This document contains no calculations or measurements, only machine-learned estimates of what each named method would give. Some random noise has been added.

Result for the vacancy-centred N3V cluster in silicon with a single B interstitial attached, ML-HSE06 level, incremental binding energy (separate cluster and interstitial minus the combined complex, all neutral): 2.85 eV.
Evaluating the defect-pair binding energy for Ni substituting for Si in the first coordination shell of interstitial S in SiGe, ordered as zinc blende (the real alloy is random) (remark: all defects neutral) with ML-HSE06 gives 1.58 eV.
The ML-HSE06 number for the pair binding energy (neutral charge states, negative if unbound) of the nearest-neighbour configuration of an extra Nb atom between lattice sites and Se at a site normally held by O in SrTiO3 is 0.8 eV.
The table lists the ML-HSE06 binding energy for Ni at an interstitial site adjacent to Mo at a site normally held by W in bulk 2H-WSe2 (remark: all defects neutral) as 1.17 eV.
For tetragonal SrTiO3 with Cl at a site normally held by O sitting right next to Ru substituting for Ti, ML-HSE06 gives the pair binding energy (neutral charge states, negative if unbound) as 3.2 eV.
Within ML-r2SCAN+rVV10, the relaxed work of separation (cost per unit area of detaching the film, with the impurity on the more favourable face) for the Co(0001)/Ti-ended tetragonal perovskite-type PbTiO3(100) stack with 0.50 ML of C between the layers (remark: this method failed a lab check: a work of adhesion's change between two substrates) comes to 0.8 J/m2.
The short answer is that the ML-r2SCAN+rVV10 relaxed adhesion energy (work per area to split the interface, minimized over which surface keeps the impurity) for Ag(001) on molybdenum disilicide-type WSi2(001) with B at a dose of 2.2e14 cm^-2 trapped beneath the film (remark: this method has passed no lab check, and failed one on pairs that react) is about 2.10 J/m2.
Property: best-site segregation energy; system: the S-on-Si substitution at the interface that Si(111) forms with CuZn (relaxed from COD 9008814) (remark: an idealized interface); ML-r2SCAN value: -1.63 eV.
ML-HSE06 | one B atom in place of a host Ge atom paired with Au on a host lattice site at nearest-neighbour distance in germanium | neutral-pair binding energy | 0.40 eV
The table lists the ML-HSE06 neutral-pair binding energy for GeO2 (P42/mnm) with the B_Ge substitutional defect sitting right next to one Ga atom in place of a host Ge atom as 0.4 eV.
ML-HSE06 predicts the binding energy for a complex of an interstitial Na atom and one Ta atom in an interstitial position at nearest-neighbour separation in wurtzite AlN (remark: all defects neutral) to be 1.0 eV.
The ML-r2SCAN+rVV10 prediction for the film-substrate work of separation (including relaxation, with the impurity remaining on the surface where it is more stable) of rutile-type IrO2(110) coated with Rh(111), with S at 5.0 atoms per nm² at the boundary (remark: this method has passed no lab check, and failed one on pairs that react) is 1.52 J/m².
With exchange and correlation described by ML-HSE06, the binding energy (separated minus paired, all defects neutral) for the Ni_i defect paired with interstitial H at nearest-neighbour distance in bulk 2H-WS2 is 1.2 eV.
When a complex of an interstitial Fe atom and an extra Hf atom between lattice sites at nearest-neighbour separation in monoclinic HfO2 is treated with ML-HSE06, the pair binding energy (neutral charge states, negative if unbound) is about 0.0 eV.
The ML-r2SCAN number for the relaxed separation energy per unit area of CuAu(101)/cuprite-type Cu2O(111) with 4.3 atoms/nm² of Mn between film and substrate (remark: not checked against measurements) is 1.7 J/m2.
Within ML-r2SCAN+rVV10, the film-substrate work of separation (including relaxation, with the impurity remaining on the surface where it is more stable) for a film of Rh(001) on HfO2(100) (polar orthorhombic hafnia structure) with P at a dose of 4.0e14 cm^-2 at the interface (remark: this method failed a lab check: a work of adhesion's change between two substrates) comes to 0.73 J/m2.
Using ML-HSE06, we find that the defect-pair binding energy (all species neutral, positive for attraction) for a complex of Y substituting for Sn and Co at an interstitial site at nearest-neighbour separation in SnO is about 0.4 eV.
